- tetragonal Sc4SnGe2 in I-42d: ML-r2SCAN E_coh with spin-orbit coupling 4.65 eV/atom
- trigonal Mn2Pd3Zn in P-3m1: ML-r2SCAN imaginary part of the dielectric constant due to interband transitions at 1.25 eV 27.7
- tetragonal Ca2Pd5Sn in I4mm: ML-r2SCAN width of the hyperbolic frequency range 0.000 eV
- tetragonal Sr2Mg3ZnGa4 in P-4m2: ML-r2SCAN ρλ product along the best axis 12.5 ×10⁻¹⁶ Ω m²